# ML estimates for materials that may not exist (not simulated directly)

When a (1 1 6) slab of Cu2Ga3Rh3 [Immm] is calculated with ML-r2SCAN, the adsorption energy of F by r2SCAN is -0.43 eV.